# Learned estimates of DFT results for materials that may not exist

Compound & Symmetry & Theory & S-wave velocity V$_S$ [km/s] \\
\hline
SnPoSbRh$_2$ & #26 & ML-r2SCAN & 2.18 \\